Surrogate-model predictions

compound & space group & system & theory & result \\
\hline
rhombohedral LaAlO3 & - & interstitial Na immediately neighbouring substitutional W on the La site & ML-predicted HSE06 & energy lowering upon pairing, W_La(0) + Na_i(+1) → W_La–Na_i(+1) 0.38 eV \\
elemental silicon (Si) & - & complex of a lattice vacancy and vanadium in an interstitial position & ML-predicted hybrid DFT (HSE06) & pair binding energy (isolated defects minus complex) for (V$_{\mathrm{Si}}$-vanadium$_{\mathrm{i}}$)′ formed from V$_{\mathrm{Si}}$′ + vanadium$_{\mathrm{i}}^{×}$ 3.01 eV \\
β-Ga2O3 & - & complex of In at a Ga site and Zn at a Ga site & surrogate HSE06 & binding energy, neutral complex from neutral partners 0.03 eV \\
monoclinic ZrO2 & P21/c & Ga replacing a Zr atom next to interstitial Cr & ML-estimated HSE06 & neutral binding energy 4.08 eV \\
quartz-type GeO2 & - & La replacing a Ge atom paired with Te on the O site & surrogate HSE06 & binding energy for La_Ge(+2) + Te_O(+2) → La_Ge–Te_O(+4) 3.33 eV \\
HfSiO4 & I41/amd & nickel in place of one silicon atom beside a nickel atom occupying a hafnium site & surrogate HSE06 & complex binding energy for total charge +1 0.85 eV \\
4H-SiC & - & nearest-neighbor pair of Ta replacing a C atom and S at a C site & ML-HSE06 & stabilization energy of the pair in S_C(0) + Ta_C(0) → S_C–Ta_C(0) 0.75 eV \\
monoclinic HfO2 & P21/c & Na at an interstitial site paired with Nb at a site normally held by Hf at nearest-neighbour distance & surrogate HSE06 & binding energy (positive if they attract) (Nb_Hf(-1) + Na_i(+1) → Nb_Hf–Na_i(0)) 0.53 eV \\